Approximate values from a learned model for possibly hypothetical materials

Ti5Rh6Ga (P2/m) by ML-r2SCAN meta-GGA -> formation energy per atom -0.84 eV/atom
Sr2Ca6Al3Zn8 (Pm) by ML-r2SCAN meta-GGA -> formation energy per atom -0.27 eV/atom